## TaS2(0001)/trigonal SiO2(01-11) interface
ML-r2SCAN+rVV10 results
remark: this method failed a lab check
work of separation: 0.4 J/m²

## BaF2(110)/NdSe(100) interface
ML-r2SCAN+rVV10 results
remark: this method failed a lab check
work of separation: 0.7 J/m²

## Fm-3m Rh2P(110) on Fm-3m Cu(111)
ML-r2SCAN+rVV10 results
remark: this method failed a lab check
work of separation: 3.2 J/m²

## BaS3(101)/Zr(0001) interface
ML-r2SCAN+rVV10 results
remark: this method failed a lab check
work of separation: 3.7 J/m²

## PaAs2(001)/HfPdSn(110) interface
ML-r2SCAN+rVV10 results
remark: this method failed a lab check
work of separation: 2.1 J/m²

## PtCoO2(0001)/NiS(10-11) interface
ML-r2SCAN+rVV10 results
remark: this method failed a lab check
work of separation: 3.7 J/m²

## R-3m PdCoO2(01-15) on P21/m PbTi3O7(100)
ML-r2SCAN+rVV10 results
remark: this method failed a lab check
work of separation: 1.3 J/m²

## cubic ZrO2(110)/cubic ZnS(110) interface
ML-r2SCAN+rVV10 results
remark: this method failed a lab check
work of separation: 1.1 J/m²

## TaN(10-11) (P-62m)/Nb(110) interface, coincidence cell 2
ML-r2SCAN+rVV10 results
remark: this method failed a lab check
work of separation: 3.9 J/m²

## TlCl(110)/GaAs(110) interface
ML-r2SCAN+rVV10 results
remark: this method failed a lab check
work of separation: 0.6 J/m²

## Ta2N(10-10)/Si(110) interface
ML-r2SCAN+rVV10 results
remark: this method failed a lab check
work of separation: 3.3 J/m²

## Ta3AlC2(0001)/Ga7Te10(01-12) interface
ML-r2SCAN+rVV10 results
remark: this method failed a lab check
work of separation: 2.6 J/m²

## Fm-3m Cu(111) on R3m InSe(0001), fit 2
ML-r2SCAN+rVV10 results
remark: this method failed a lab check
work of separation: 0.7 J/m²

## Ni3Se2(01-12)/TiO2(110) (P42/mnm) interface, coincidence cell 2
ML-r2SCAN+rVV10 results
remark: this method failed a lab check
work of separation: 0.5 J/m²

## AlInP2(112) [zincblende (110)]/NaMgF3(001) interface
ML-r2SCAN+rVV10 results
remark: this method failed a lab check
work of separation: 1.0 J/m²

## Pd2Si(10-10)/BaF2(111) interface
ML-r2SCAN+rVV10 results
remark: this method failed a lab check
work of separation: 0.6 J/m²

## P4/mmm NbIr(110) on P63/mmc MoS2(0001)
ML-r2SCAN+rVV10 results
remark: this method failed a lab check
work of separation: 1.7 J/m²

## Zn2PN3(100)/ThTe(110) interface
ML-r2SCAN+rVV10 results
remark: this method failed a lab check
work of separation: 1.9 J/m²

## BeO(0001)A/BeO(10-10) interface
ML-r2SCAN+rVV10 results
remark: this method failed a lab check
work of separation: 1.5 J/m²

## WS2(0001)/Fe2B(211) interface
ML-r2SCAN+rVV10 results
remark: this method failed a lab check
work of separation: 0.8 J/m²

## LaBi(100)/CaNb2O4(100) interface
ML-r2SCAN+rVV10 results
remark: this method failed a lab check
work of separation: 1.0 J/m²

## cubic GaN(110)/GaSb(110) interface, coincidence cell 2
ML-r2SCAN+rVV10 results
remark: this method failed a lab check
work of separation: 1.0 J/m²

## W2C(010)/Ge(111) interface
ML-r2SCAN+rVV10 results
remark: this method failed a lab check
work of separation: 3.2 J/m²

## Fm-3m Ir(110) on I-4 Ni3P(101)
ML-r2SCAN+rVV10 results
remark: this method failed a lab check
work of separation: 4.7 J/m²